Q: What does ML-HSE06 with spin–orbit coupling give for In0.25Ga0.75As/In0.5Al0.4375Ga0.0625P on ZnSe(001) (remark: this method failed a lab check)?
A: The CBO (In0.5Al0.4375Ga0.0625P relative to In0.25Ga0.75As) is 0.42 eV.

Q: What does ML-r2SCAN0 give for Al2BeSrSi2N6 in P1, no. 1?
A: The estimated bandgap energy is 6.28 eV.

Task: estimate the ML-r2SCAN+rVV10 result for a bilayer of LuOCl (remark: this method failed a lab check).
Answer: work of separation 0.295 J m-2

Task: estimate the ML-HSE06 result for a Cr-on-N antisite defect in CrMg3N4 in Pmn2_1, no. 31 (remark: further charges may be stable).
Answer: trap level Et − Ev (0/1−) 2.76 eV